Machine-learning estimates, not calculations

1. MgPSe3 (0001) [R-3]/PbTi3O7 (001) [P21/m] interface: ML-predicted r2SCAN+rVV10 work of separation 0.4 J/m²
2. CuGaO2 (01-12) [R-3m]/Li2PdO2 (001) [Immm] interface: ML-predicted r2SCAN+rVV10 work of separation 1.1 J/m²
3. Co2FeGa (100) [Fm-3m]/PbF2 (110) [Fm-3m] interface: ML-predicted r2SCAN+rVV10 (remark: this method failed a lab check: work of separation) work of separation 0.96 J/m²
4. P63/mmc Ta2GaC(0001) on Pm-3m Ba3SnO(110): ML-predicted r2SCAN+rVV10 work of separation 1.48 J/m²